# Neural-network predictions for possibly hypothetical materials

With ML-r2SCAN with HSE06's shift, we obtain for glassy Si-Na-O (cation ratio Si:Na = 71:29) (remark: a learned potential made the glass; this method failed a lab check) an estimated Tauc gap of 6.11 eV.
Calculations on amorphous Zr48Ti27Ni17Nb8 oxide with ML-r2SCAN with HSE06's shift (remark: a learned potential made the glass; this method failed a lab check) yield an estimated Tauc gap of 4.22 eV.
With ML-r2SCAN with HSE06's shift, we obtain for glassy Sn-Zn-Al-O (cation ratio Sn:Zn:Al = 48:36:16) (remark: a learned potential made the glass; this method failed a lab check) an estimated Tauc gap of 2.48 eV.
With ML-r2SCAN with HSE06's shift, we obtain for glassy antimony-tellurium (29 at.% Sb and 71 at.% Te) (remark: a learned potential made the glass; this method failed a lab check) an estimated Tauc gap of 0.55 eV.
With ML-r2SCAN with HSE06's shift, we obtain for glassy arsenic-tellurium-selenium (12 at.% As, 33 at.% Te and 55 at.% Se) (remark: a learned potential made the glass; this method failed a lab check) an estimated Tauc gap of 0.92 eV.
Calculations on glassy germanium-antimony-sulfur (26 at.% Ge, 12 at.% Sb and 62 at.% S) with ML-r2SCAN with HSE06's shift (remark: a learned potential made the glass; this method failed a lab check) yield an estimated Tauc gap of 2.05 eV.
With ML-r2SCAN with HSE06's shift, we obtain for glassy germanium-antimony-tellurium-selenium (18 at.% Ge, 47 at.% Sb, 16 at.% Te and 19 at.% Se) (remark: a learned potential made the glass; this method failed a lab check) an estimated Tauc gap of 0.37 eV.
With ML-r2SCAN with HSE06's shift, we obtain for amorphous W65Hf22Y13 oxide (remark: a learned potential made the glass; this method failed a lab check) an estimated Tauc gap of 4.23 eV.
Calculations on glassy Si-Al-B-Ti-O (cation ratio Si:Al:B:Ti = 54:17:17:12) with ML-r2SCAN with HSE06's shift (remark: a learned potential made the glass; this method failed a lab check) yield an estimated Tauc gap of 4.71 eV.
With ML-r2SCAN with HSE06's shift, we obtain for amorphous Al61B39 oxynitride with 24% N (remark: a learned potential made the glass; this method failed a lab check) an estimated Tauc gap of 5.43 eV.
Calculations on glassy Mg-Sn-Si-O (cation ratio Mg:Sn:Si = 47:40:13) with ML-r2SCAN with HSE06's shift (remark: a learned potential made the glass; this method failed a lab check) yield an estimated Tauc gap of 3.33 eV.
With ML-r2SCAN with HSE06's shift, we obtain for amorphous Ta70Mg20B10 oxide (remark: a learned potential made the glass; this method failed a lab check) an estimated Tauc gap of 4.78 eV.
Calculations on amorphous Al64Hf22Fe9Zn5 oxynitride with 18% N with ML-r2SCAN with HSE06's shift (remark: a learned potential made the glass; this method failed a lab check) yield an estimated Tauc gap of 4.16 eV.
With ML-r2SCAN with HSE06's shift, we obtain for glassy Zr/Ti-doped Ta2O5 (17 cation % Zr and 6 cation % Ti) (remark: a learned potential made the glass; this method failed a lab check) an estimated Tauc gap of 4.59 eV.
With ML-r2SCAN with HSE06's shift, we obtain for glassy Zr-La-Al-Ti-O (cation ratio Zr:La:Al:Ti = 42:26:21:11) (remark: a learned potential made the glass; this method failed a lab check) an estimated Tauc gap of 4.67 eV.
Calculations on glassy Hf-Lu-Al-O (cation ratio Hf:Lu:Al = 73:18:9) with ML-r2SCAN with HSE06's shift (remark: a learned potential made the glass; this method failed a lab check) yield an estimated Tauc gap of 5.53 eV.
With ML-r2SCAN with HSE06's shift, we obtain for amorphous Si36Ge22Sb7Se35 (remark: a learned potential made the glass; this method failed a lab check) an estimated Tauc gap of 1.05 eV.
Calculations on glassy Ta-Hf-Nb-O (cation ratio Ta:Hf:Nb = 49:38:13) with ML-r2SCAN with HSE06's shift (remark: a learned potential made the glass; this method failed a lab check) yield an estimated Tauc gap of 4.54 eV.
With ML-r2SCAN with HSE06's shift, we obtain for amorphous B81Si19 oxynitride with 50% N (remark: a learned potential made the glass; this method failed a lab check) an estimated Tauc gap of 4.93 eV.
With ML-r2SCAN with HSE06's shift, we obtain for amorphous Si59B18Mg12Ge11 oxide (remark: a learned potential made the glass; this method failed a lab check) an estimated Tauc gap of 5.99 eV.
With ML-r2SCAN with HSE06's shift, we obtain for glassy germanium-silicon (8 at.% Ge and 92 at.% Si) (remark: a learned potential made the glass; this method failed a lab check) an estimated Tauc gap of 1.37 eV.
With ML-r2SCAN with HSE06's shift, we obtain for glassy B17.7Si14.8Zr8.6O29.4N29.4 (remark: a learned potential made the glass; this method failed a lab check) an estimated Tauc gap of 3.78 eV.
With ML-r2SCAN with HSE06's shift, we obtain for glassy La-Ge-Ti-Y-O (cation ratio La:Ge:Ti:Y = 72:12:9:7) (remark: a learned potential made the glass; this method failed a lab check) an estimated Tauc gap of 4.83 eV.
Calculations on amorphous As25In19Ag3Se53 with ML-r2SCAN with HSE06's shift (remark: a learned potential made the glass; this method failed a lab check) yield an estimated Tauc gap of 1.27 eV.